Estimates only: a machine-learned model predicted what each named method would give, and no value below is a calculation or measurement. Some random noise has been added.

If estimated r2SCAN is used for a single P atom replacing Si located at the Si(111)/PdGe (MnP type) boundary (remark: an idealized interface), the resulting segregation energy is -1.1 eV.
For an overlayer of Sr(111) on W2B(101) (CuAl2 structure) with 1.75 ML of O at the buried interface (remark: this method has passed no lab check, and failed one on pairs that react), estimated r2SCAN+rVV10 gives the impurity-modified work of separation as about 2.7 J/m2.
In estimated r2SCAN, the interfacial segregation energy associated with the Cu interstitial where TiSi meets SiGe(110) (remark: an idealized interface) is -1.7 eV.
Applied to a single N vacancy next to an extra Na atom between lattice sites in bulk hexagonal BN, estimated HSE06 gives the neutral binding energy (referenced to the two isolated neutral defects, positive if pairing is favoured) as 2.9 eV.
Estimated HSE06 predicts the pairwise binding energy for interstitial Pd directly beside Y substituting for Si in α-quartz SiO2 (remark: all defects neutral) to be about 5.78 eV.
The estimated r2SCAN data give the segregation energy (best interface site versus semiconductor bulk, negative values favour pile-up) for an interface between Er3Si5 and Ge(001) containing an interstitial Nb atom (remark: an idealized interface) as -2.3 eV.
Turning to the Ta interstitial paired with an extra Mo atom between lattice sites at nearest-neighbour distance in β-Ga2O3, the estimated HSE06 pairing energy (isolated neutral defects minus neutral pair, positive if bound) amounts to about 0.0 eV.
Estimated HSE06 puts the pair binding energy (neutral charge states, negative if unbound) for Cr on the Si sublattice next to the Pt-on-Ge substitution in SiGe (F-43m) at 0.72 eV.
The estimated HSE06 value of the defect binding energy (pair and separate parts all uncharged, positive means bound) for a defect pair in Cu2O with an extra C atom between lattice sites next to a single Sb atom replacing O is 0.6 eV.
With exchange and correlation described by estimated HSE06, the defect-pair binding energy (all species neutral, positive for attraction) for a complex of O at an interstitial site and the La-on-Zr substitution at nearest-neighbour separation in ZrSiO4 is about 0.9 eV.
Using estimated HSE06, we find that the trap binding energy (last interstitial only, all species neutral, positive if trapped) for the defect in germanium made by adding Zn at an interstitial site to a cluster of one P substituted next to a vacancy is about 4.4 eV.
Our estimated HSE06 estimate of the overall cluster binding energy (all species neutral, positive when more stable than the fully separated parts) for a vacancy whose nearest neighbours include three Al and one Mg in silicon is 5.3 eV.
The table lists the estimated HSE06 binding energy of the added interstitial for silicon containing Zr at an interstitial site attached to a vacancy whose nearest neighbours include four In (remark: all defects neutral) as 1.13 eV.
Density functional theory with estimated HSE06 puts the pair stabilization energy (energy saved by combining two neutral defects into a neutral complex) for substitutional In on the Sc site in the first coordination shell of a single F atom replacing O in bixbyite Sc2O3 at about 1.2 eV.
Estimated r2SCAN | a film of Au(001) on Fe2P-type Pd2Si(11-21) with 4.7e14 atoms/cm² of N at the interface (remark: not checked against measurements) | relaxed interfacial work of separation | about 1.2 J/m²
Estimated neutral-pair binding energy (positive when the pair is more stable than its separate neutral parts) for In2O3 containing Ag at a site normally held by In and S at an interstitial site as nearest neighbours (estimated HSE06): about 2.5 eV.
